Estimated by a model fitted to DFT

[ML-predicted HSE06] alpha-quartz SiO2, yttrium-hydrogen pair (Y(Si)–H(i)): complex binding energy (energy released on pairing) for neutral defects = 5.91 eV
[surrogate HSE06] rock-salt MgO, copper-nickel pair (Cu(Mg)–Ni(i)): complex binding energy (energy released on pairing) for Cu(Mg)[0] + Ni(i)[2+] -> (Cu(Mg)–Ni(i))[2+] = 0.59 eV
[ML-HSE06] 2H-WSe2, aluminum-tellurium pair (Al(W)–Te(Se)): complex binding energy (energy released on pairing) for Fermi level at the valence band maximum = 0.29 eV
[ML-estimated HSE06] c-BN, carbon-cobalt pair (C(N)–Co(i)): complex binding energy (energy released on pairing) for C(N)[1−] + Co(i)[1+] -> (C(N)–Co(i))[0] = 1.47 eV